Estimates for ideal, clean interfaces

Calculations on In(101) deposited on Co<sub>2</sub>MnGe(110) with estimated r²SCAN+rVV10 yield a work of separation W<sub>sep</sub> of 2.15 J m⁻².
Calculations on ThP(100) deposited on K<sub>2</sub>SiF<sub>6</sub>(111) with estimated r²SCAN+rVV10 (remark: this method failed a lab check: work of separation) yield a work of separation W<sub>sep</sub> of 0.31 J m⁻².
With estimated r²SCAN+rVV10, we obtain for tetragonal GeO<sub>2</sub>(100) deposited on RbCaF<sub>3</sub>(100) a work of separation W<sub>sep</sub> of 0.69 J m⁻².
With estimated r²SCAN+rVV10, we obtain for LaCuOSe(102) deposited on cubic CdS(100) a work of separation W<sub>sep</sub> of 0.87 J m⁻².